Surrogate-model predictions

Calculations on the Be-Mg pair (BeHf–MgHf) in baddeleyite-type HfO$_{2}$ with ML-estimated hybrid DFT (HSE06) yield a binding energy E$_{b}$ for neutral defects (isolated defects minus complex) of 1.46 eV.